| Compound | Theory | Remark | Result |
|---|---|---|---|
| amorphous Si0.66Sr0.19Ta0.08Al0.07OxNy (N/(N+O) = 0.37) | ML-DFT (r2SCAN) | a learned potential made the glass | estimated energy gap including band tails 2.93 eV |
| amorphous As63Sb15Se22 | ML-hybrid DFT (HSE06) | a learned potential made the glass | estimated bandgap energy with band tails omitted 1.63 eV |
| amorphous Ta0.45Si0.36Al0.12Sr0.07O2.095 | ML-DFT (r2SCAN) | a learned potential made the glass | estimated energy gap including band tails 3.86 eV |
| amorphous Al0.35Y0.32Si0.27Sc0.06O1.635 | ML-hybrid DFT (HSE06) | a learned potential made the glass | estimated energy gap including band tails 5.57 eV |
| amorphous Al0.43Sc0.28Si0.27Sr0.02O1.625 | ML-hybrid DFT (HSE06) | a learned potential made the glass | estimated energy gap including band tails 5.51 eV |
| amorphous As49Si9Se42 | ML-hybrid DFT (HSE06) | a learned potential made the glass | estimated bandgap energy with band tails omitted 2.14 eV |
| amorphous Ta0.69Y0.31OxNy (N/(N+O) = 0.18) | ML-DFT (r2SCAN) | a learned potential made the glass | estimated energy gap including band tails 3.02 eV |
| amorphous Si0.95Sc0.05OxNy (N/(N+O) = 0.37) | ML-DFT (r2SCAN) | a learned potential made the glass | estimated energy gap including band tails 3.23 eV |
| amorphous Si0.57Mg0.29La0.14OxNy (N/(N+O) = 0.13) | ML-hybrid DFT (HSE06) | a learned potential made the glass | estimated energy gap including band tails 4.73 eV |
| amorphous Al0.5Sc0.42Si0.08O1.54 | ML-hybrid DFT (HSE06) | a learned potential made the glass | estimated energy gap including band tails 5.35 eV |
| amorphous Y0.45Si0.41Al0.14OxNy (N/(N+O) = 0.31) | ML-hybrid DFT (HSE06) | a learned potential made the glass | estimated energy gap including band tails 4.32 eV |
| amorphous Al0.5Si0.42Sc0.08OxNy (N/(N+O) = 0.33) | ML-hybrid DFT (HSE06) | a learned potential made the glass | estimated energy gap including band tails 4.23 eV |
| amorphous Ge45Sb6Se38Te11 | ML-r2SCAN+D3 | a learned potential made the glass | estimated bandgap energy with band tails omitted 1.27 eV |
| amorphous Ta45Si40Y15 oxynitride with 22% N | ML-DFT (r2SCAN) | a learned potential made the glass | estimated energy gap including band tails 2.87 eV |
| amorphous Si0.69La0.31OxNy (N/(N+O) = 0.33) | ML-DFT (r2SCAN) | a learned potential made the glass | estimated energy gap including band tails 3.32 eV |
| amorphous Ge19Sb17S53Se11 | ML-r2SCAN+D3 | a learned potential made the glass | estimated bandgap energy with band tails omitted 2.16 eV |
| amorphous Si0.57Ta0.23La0.2O2.015 | ML-hybrid DFT (HSE06) | a learned potential made the glass | estimated energy gap including band tails 5.35 eV |
| amorphous Ga13As9Te78 | ML-r2SCAN+D3 | a learned potential made the glass | estimated bandgap energy with band tails omitted 0.91 eV |
| amorphous Al49Y24La21S6 oxide | ML-DFT (r2SCAN) | a learned potential made the glass | estimated energy gap including band tails 4.22 eV |
| amorphous Ga7Ge93 | ML-hybrid DFT (HSE06) | a learned potential made the glass | estimated bandgap energy with band tails omitted 1.61 eV |
| amorphous Si0.58La0.32Ta0.1O1.89 | ML-DFT (r2SCAN) | a learned potential made the glass | estimated energy gap including band tails 4.34 eV |
| amorphous As11Ga13Ge39S17Se20 | ML-hybrid DFT (HSE06) | a learned potential made the glass | estimated bandgap energy with band tails omitted 1.81 eV |
| amorphous Al37Ta34Si29 oxide | ML-DFT (r2SCAN) | a learned potential made the glass | estimated energy gap including band tails 3.76 eV |
| amorphous As11Ge89 | ML-hybrid DFT (HSE06) | a learned potential made the glass | estimated bandgap energy with band tails omitted 1.54 eV |
| amorphous La51Y28S21 oxynitride with 40% N | ML-hybrid DFT (HSE06) | a learned potential made the glass | estimated energy gap including band tails 3.37 eV |
| amorphous Sb48Mg29La23 oxide | ML-DFT (r2SCAN) | a learned potential made the glass | estimated energy gap including band tails 3.15 eV |
| amorphous As49Sb24Se27 | ML-hybrid DFT (HSE06) | a learned potential made the glass | estimated bandgap energy with band tails omitted 1.56 eV |
| amorphous As19S10Se71 | ML-r2SCAN+D3 | a learned potential made the glass | estimated bandgap energy with band tails omitted 1.67 eV |
| amorphous Si0.96Mg0.04O1.96 | ML-DFT (r2SCAN) | a learned potential made the glass | estimated energy gap including band tails 5.04 eV |
| amorphous Sb11Te5Se84 | ML-r2SCAN+D3 | a learned potential made the glass | estimated bandgap energy with band tails omitted 1.25 eV |
| amorphous Sb14Si20Se30S36 | ML-r2SCAN+D3 | a learned potential made the glass | estimated bandgap energy with band tails omitted 2.19 eV |
| amorphous Ge93Sc7 oxynitride with 37% N | ML-hybrid DFT (HSE06) | a learned potential made the glass | estimated energy gap including band tails 3.44 eV |